Note: every value here is a machine-learned estimate of the named method's result; none was calculated or measured. Some random noise has been added.

Checked the surrogate DFT-r2SCAN work of adhesion (energy per area to part the interface into relaxed surfaces, leaving the impurity where the energy is lower) for the Pd(001)-on-ZnO(10-10) interface carrying a sheet density of 6.0e14 N atoms per cm² (remark: not checked against measurements) and got about 0.7 J/m^2.
The value we adopt for the surrogate DFT-r2SCAN work of separation (relaxed separated slabs minus the joined interface, per unit area, with the impurity on its preferred side) of a film of Sn(100) on SnO<sub>2</sub>(101) with 4.6 Mg atoms per square nanometre at the interface (remark: not checked against measurements) is 0.4 J/m^2.
The interfacial work of separation (both surfaces relaxed, impurity retained by the one that binds it more strongly) that surrogate DFT-r2SCAN assigns to Sn(100) deposited over 1.30 ML of H on Si-terminated Ti<sub>3</sub>SiC<sub>2</sub>(0001) (remark: not checked against measurements) is about 0.0 J/m^2.
Using surrogate r²SCAN+rVV10, we find that the relaxed separation energy per unit area for Rh(111) on LaAlO<sub>3</sub>(10-10) with O at 1/4 monolayer coverage between them (remark: this method failed a lab check: a work of adhesion's change between two substrates) is 1.3 J/m^2.
System: the Ir(001)/IrO<sub>2</sub>(101) stack with 3.4e14 atoms/cm² of B between the layers (remark: not checked against measurements); functional: surrogate DFT-r2SCAN; separation energy per unit area (after relaxation, impurity kept on the side that minimizes the energy): about 2.02 J/m^2.
For the interfacial work of separation of the Pt<sub>3</sub>Sn(111)/MgF<sub>2</sub>(101) stack with 3.0e14 Mg atoms per square centimetre between the layers (remark: this method failed a lab check: a work of adhesion's change between two substrates), surrogate r²SCAN+rVV10 yields about 1.1 J/m^2.
When an interface holding F at an areal density of 7.9 nm^-2 between Rh(001) and BaWO<sub>4</sub>(001) (remark: this method failed a lab check: a work of adhesion's change between two substrates) is treated with surrogate r²SCAN+rVV10, the relaxed work of separation (impurity left on the energetically preferred surface) is about 1.23 J/m^2.
We report the surrogate DFT-r2SCAN relaxed separation energy per unit area for CuAu(101) on YB<sub>6</sub>(111) with an amount of B equivalent to 1/2 ML trapped beneath the film (remark: not checked against measurements) as about 1.67 J/m^2.
